Surrogate-model predictions

ML-estimated HSE06 run on alpha-Al₂O₃, (Mg_Al–Sb_Al) defect complex finished: pair binding energy for Mg_Al[1-] + Sb_Al[2+] -> (Mg_Al-Sb_Al)[1+] (isolated defects minus complex) = 1.03 eV
ML-estimated HSE06 run on C (Fd-3m), Li on C's site next to Sn on C's site finished: pair binding energy for Li_C[1-] + Sn_C[0] -> (Li_C-Sn_C)[1-] (isolated defects minus complex) = 5.72 eV
surrogate HSE06 run on ZnO (P63mc), Ge migration by the interstitial mechanism, wurtzite, charge 0 finished: migration barrier = 0.84 eV
ML-HSE06 run on sinoite (Si₂N₂O), (Mg_Si–Sn_Si) defect complex (remark: shallow levels aren't counted) finished: (1-/2-) CTL below the CBM = 4.39 eV
surrogate HSE06 run on wurtzite GaN, (B_Ga–Feᵢ) defect complex (remark: shallow levels aren't counted) finished: (1+/0) CTL above the VBM = 2.72 eV
ML-estimated HSE06 run on monoclinic HfO2 (P21/c), Nb on Hf's site next to Zr on Hf's site finished: pair binding energy for neutral pair from neutral constituents (isolated defects minus complex) = 0 eV
surrogate HSE06 run on bixbyite In₂O₃ (Ia3̄), (Al_In–Sb_In) defect complex finished: pair binding energy for neutral pair from neutral constituents (isolated defects minus complex) = 0.07 eV
ML-HSE06 run on CuAu-I ordered In₀.₅Ga₀.₅As (P4̄m2), (Mg_In–V_As) defect complex, an ordered alloy finished: pair binding energy for Fermi energy at the valence band edge (isolated defects minus complex) = 0.52 eV
ML-HSE06 run on h-BN (P6₃/mmc), (Hf_B–Se_N) defect complex finished: pair binding energy for Fermi energy at the conduction band edge (isolated defects minus complex) = 1.67 eV
ML-HSE06 run on monoclinic ordered Hf₀.₅Zr₀.₅O₂ (Pc), (Al_Hf–Beᵢ) defect complex, an ordered alloy finished: pair binding energy for Al_Hf[1-] + Beᵢ[0] -> (Al_Hf-Beᵢ)[1-] (isolated defects minus complex) = 0.59 eV
ML-estimated HSE06 run on sphalerite ZnSe, (Mg_Zn–Hᵢ) defect complex finished: pair binding energy for Mg_Zn[0] + Hᵢ[1+] -> (Mg_Zn-Hᵢ)[1+] (isolated defects minus complex) = 0.17 eV
ML-predicted HSE06 run on Cu2O (Pn-3m), Be on Cu's site next to Cd on Cu's site finished: pair binding energy for Be_Cu[1+] + Cd_Cu[1+] -> (Be_Cu-Cd_Cu)[2+] (isolated defects minus complex) = -0.16 eV
ML-HSE06 run on 2H-AlN, (Li_Al–Nᵢ) defect complex finished: pair binding energy for Li_Al[0] + Nᵢ[1+] -> (Li_Al-Nᵢ)[1+] (isolated defects minus complex) = 2.88 eV
ML-predicted HSE06 run on zinc-blende GaAs (F4̄3m), (Cl_As–N_As) defect complex finished: pair binding energy for neutral pair from neutral constituents (isolated defects minus complex) = 0.38 eV
surrogate HSE06 run on zinc-blende InP (F4̄3m), (As_In–Cᵢ) defect complex finished: pair binding energy for Fermi energy at the conduction band edge (isolated defects minus complex) = 1.38 eV
ML-estimated HSE06 run on monoclinic ZrO₂ (P2₁/c), (I_O–Nb_Zr) defect complex (remark: shallow levels aren't counted) finished: (0/2-) CTL above the VBM = 4.87 eV
ML-estimated HSE06 run on ordered crystalline InGaZnO₄, Scᵢ diffusion, +1 charge state finished: migration barrier = 1.16 eV
surrogate r²SCAN run on AlAs (F-43m), W migration by the interstitial mechanism, zinc-blende, charge +2 finished: migration barrier = 1.45 eV
estimated HSE06 run on bixbyite Sc₂O₃, Lu–vacancy pair moving on the Sc sublattice, -3 charge state finished: migration barrier = 3.04 eV
surrogate HSE06 run on 3C-SiC, (Au_Si–S_C) defect complex finished: pair binding energy for Fermi energy at the conduction band edge (isolated defects minus complex) = 3.02 eV
ML-estimated HSE06 run on cubic Y₂O₃, (K_Y–O_Y) defect complex finished: pair binding energy for neutral pair from neutral constituents (isolated defects minus complex) = 3.2 eV
ML-estimated HSE06 run on HfSiO4 (I41/amd), Al on Si's site next to interstitial F finished: pair binding energy for Al_Si[0] + Fᵢ[1+] -> (Al_Si-Fᵢ)[1+] (isolated defects minus complex) = 1.02 eV
ML-predicted HSE06 run on zinc-blende CdTe, Cᵢ diffusion, -2 charge state finished: migration barrier = 1.06 eV
ML-estimated HSE06 run on anatase TiO₂, (N_O–Liᵢ) defect complex (remark: shallow levels aren't counted) finished: (6+/0) CTL above the VBM = 2.06 eV